ML-r2SCAN with spin–orbit coupling predicts that AlCeS4Tl2 (P2/m) has a valence spin splitting coefficient α of 0.000 eV Å.
ML-r2SCAN with spin–orbit coupling predicts that CeCs2Na2O4 (C2/m) has a valence spin splitting coefficient α of 0.000 eV Å.
ML-r2SCAN with spin–orbit coupling gives Ca2Cl18Na3Sc3Sr (Fmmm) a valence spin splitting coefficient α of 0.000 eV Å.
ML-r2SCAN with spin–orbit coupling predicts that SiTe4Zr (Cmc21) has a valence spin splitting coefficient α of 0.367 eV Å.
ML-r2SCAN with spin–orbit coupling predicts that Ba3Cu3PbS10Sc3 (P-1) has a valence spin splitting coefficient α of 0.000 eV Å.
ML-r2SCAN with spin–orbit coupling predicts that ClF5K6 (F-43m) has a valence spin splitting coefficient α of 0.000 eV Å.
ML-r2SCAN with spin–orbit coupling gives Ba22Ag2Bi3Sb8P3 (C2/c) a valence spin splitting coefficient α of 0.000 eV Å.
ML-r2SCAN with spin–orbit coupling gives C13H9KN2O4 (P-1) a valence spin splitting coefficient α of 0.000 eV Å.
ML-r2SCAN with spin–orbit coupling predicts that C13H8Br3NS (P-1) has a valence spin splitting coefficient α of 0.000 eV Å.
ML-r2SCAN with spin–orbit coupling gives Be2P3SbSi2 (C2) a valence spin splitting coefficient α of 0.203 eV Å.
ML-r2SCAN with spin–orbit coupling gives Na4NbO12Ta3 (P1) a valence spin splitting coefficient α of 0.092 eV Å.
ML-r2SCAN with spin–orbit coupling gives Hg2Mo5O16 (P2/c) a valence spin splitting coefficient α of 0.000 eV Å.
ML-r2SCAN with spin–orbit coupling gives C13H15N3O2 (P-1) a valence spin splitting coefficient α of 0.000 eV Å.
ML-r2SCAN with spin–orbit coupling gives BaSc2Se4 (Cmcm) a valence spin splitting coefficient α of 0.000 eV Å.
ML-r2SCAN with spin–orbit coupling gives F2O3Rb8 (C2/m) a valence spin splitting coefficient α of 0.000 eV Å.
ML-r2SCAN with spin–orbit coupling gives Ba2NpRbS5 (Immm) a valence spin splitting coefficient α of 0.000 eV Å.